hexagonal RbNiV3O9 (space group P-6c2, No. 188); ML-DFT (PBEsol); largest atomic moment 1.49 μB
orthorhombic Sc3Co4Ni2In2Sn (space group Immm, No. 71); ML-DFT (r2SCAN); largest atomic moment 1.49 μB
cubic Nb3Fe3Ag4Rh6 (space group P-43m, No. 215); ML-DFT (r2SCAN); largest atomic moment 3.19 μB
trigonal HfZrTaAl3Mo (space group P3m1, No. 156); ML-DFT (r2SCAN); largest atomic moment 0.223 μB
hexagonal Sm9Er9CrTi2Te6 (space group P-62m, No. 189); ML-DFT (r2SCAN) (remark: 4f moments left out); largest atomic moment 3.45 μB
Mg2VAu8 (space group C2/m); ML-DFT (r2SCAN); largest atomic moment 2.36 μB
rhombohedral Ba3MnO4(AsO4) (space group R3m, No. 160); ML-hybrid DFT (HSE06); largest atomic moment 1.57 μB
tetragonal Sr8Rh23MoO32 (space group I-4m2, No. 119); ML-hybrid DFT (HSE06); largest atomic moment 1.25 μB